Estimated by a model fitted to DFT

C2/m TiO(001) on P42/mnm MnF2(101) was studied in ML-r2SCAN+rVV10 (remark: this method failed a lab check: work of separation), where its work of separation equals 2.03 J/m².